Estimates for ideal, clean interfaces

Crystal	Method	Work of separation per unit area [J/m2]
Cmcm TiSi2(021) on R-3m MoB2(01-12)	ML-predicted r2SCAN+rVV10	2.89